Neural-network predictions for possibly hypothetical materials (not first-principles results):

Formula; Method; Result
cubic LiI(110) on top of monoclinic As2Se3(010); ML-r²SCAN+rVV10 with HSE06 band edges; valence band discontinuity ΔEv (positive if higher in LiI) -0.5 eV
chalcopyrite CuBS2(101) on top of cubic PbS(100); ML-r²SCAN+rVV10 with HSE06 band edges; valence band discontinuity ΔEv (positive if higher in CuBS2) -0.4 eV